Estimates, from a fitted model

Each compound, then its ML-estimated bulk modulus B [GPa]
CuMnS1.2Se0.8 = 65
SnK$_5$BSb$_4$ = 16.5
B$_5$CaO$_7$F$_3$ (Cmc2$_1$) = 60
strontium orthogermanate = 88
Cs6Zn2Te5 = 13.7
Sm$_6$Si$_4$Se$_3$O$_{14}$ = 119
PbEuSm (Pnma) = 40.2
SnY$_2$S$_5$ = 81